Estimates from a network trained on simulations for real and hypothetical materials (not simulated directly).

When MgZn2O3 (Cc) is calculated with ML-r2SCAN meta-GGA (remark: without LO-TO splitting), the ω$_{max}$(Γ) is 555 cm⁻¹.
When LaCaGe (lanthanum calcium germanide) (I4/mmm, #139) is calculated with ML-r2SCAN meta-GGA (remark: without LO-TO splitting), the ω$_{max}$(Γ) is 198 cm⁻¹.
When ZnNiCoF$_6$ (zinc nickel cobalt fluoride) (P$\bar{3}$1c, #163) is calculated with ML-r2SCAN+U (remark: without LO-TO splitting), the ω$_{max}$(Γ) is 504 cm⁻¹.
When MgLu$_2$VO$_6$ (magnesium lutetium vanadium oxide) (P1, #1) is calculated with ML-r2SCAN+U (remark: without LO-TO splitting), the ω$_{max}$(Γ) is 713 cm⁻¹.
We ran ML-r2SCAN meta-GGA on NiNa$_6$O$_8$ (nickel sodium oxide) (Fm$\bar{3}$m, #225) (remark: without LO-TO splitting) and found that its ω$_{max}$(Γ) is 682 cm⁻¹.
When Al$_5$Rb$_7$GeP$_6$O$_{28}$ (Pna2$_1$, #33) is calculated with ML-r2SCANh (remark: without LO-TO splitting), the ω$_{max}$(Γ) is 1227 cm⁻¹.
We ran ML-r2SCAN+U on Na$_3$CoC$_6$O$_{12}$ (R$\bar{3}$, #148) (remark: without LO-TO splitting) and found that its ω$_{max}$(Γ) is 1674 cm⁻¹.
When Pr2Mg2O5 (C2/c) is calculated with ML-PBEsol+U (remark: without LO-TO splitting), the ω$_{max}$(Γ) is 647 cm⁻¹.
We ran ML-r2SCAN+rVV10 on SnHgAg$_2$Te$_2$S$_2$ (C2, #5) (remark: without LO-TO splitting) and found that its ω$_{max}$(Γ) is 322 cm⁻¹.
When OsTi$_2$LaK$_2$O$_9$ (P$\bar{3}$m1, #164) is calculated with ML-r2SCAN+U (remark: without LO-TO splitting), the ω$_{max}$(Γ) is 821 cm⁻¹.
When InZrRbK$_2$F$_{10}$ (P$\bar{1}$, #2) is calculated with ML-r2SCAN meta-GGA (remark: without LO-TO splitting), the ω$_{max}$(Γ) is 582 cm⁻¹.
When Zn2Si5O12 (Ima2) is calculated with ML-r2SCAN meta-GGA (remark: without LO-TO splitting), the ω$_{max}$(Γ) is 1215 cm⁻¹.
We ran ML-r2SCAN+U on Cu5FeRh6O13 (P3m1) (remark: without LO-TO splitting) and found that its ω$_{max}$(Γ) is 685 cm⁻¹.
When Pb2PoTe (R-3m) is calculated with ML-r2SCAN+rVV10 (remark: without LO-TO splitting), the ω$_{max}$(Γ) is 110 cm⁻¹.
We ran ML-r2SCANh on LiWO$_2$ (lithium tungsten oxide) (P6$_3$/mmc, #194) (remark: without LO-TO splitting) and found that its ω$_{max}$(Γ) is 650 cm⁻¹.
We ran ML-r2SCAN+rVV10 on AlZn$_2$Mg$_5$SbTe$_7$ (Pmm2, #25) (remark: without LO-TO splitting) and found that its ω$_{max}$(Γ) is 325 cm⁻¹.